Predictions of a model fitted to DFT (not simulated directly).

an ML model of a dielectric-dependent hybrid with spin–orbit coupling run on interface of β-Ga1.75In0.25O3 with β-In0.5Al0.5GaO3 (substrate: β-Al0.5Ga1.5O3(010)) (remark: this method failed a lab check) finished: valence band discontinuity ΔE_v (positive if higher in β-In0.25Ga1.75O3) = -0.3 eV
ML-r2SCAN+rVV10 run on LiAg3Br4 (I-42m, no. 121), (102) facet finished: E_vac − E_VBM = 6.4 eV